compound & space group & method & result \\
\hline
RaMnPoS$_6$ & P312, No. 149 & ML-r2SCAN & binding energy per atom relative to free atoms (SOC included) 3.28 eV atom⁻¹ \\
TiZrRh & I4mm, No. 107 & ML-r2SCAN & B/G 2.40 \\
CoCuCdH$_6$ & C2, No. 5 & ML-r2SCAN & VB1–VB2 splitting 0.540 eV \\
TiCoGe$_4$ & Cmmm, No. 65 & ML-r2SCAN & worst-axis ρ$_{0λ}$ 34.6 ×10⁻¹⁶ Ω m² \\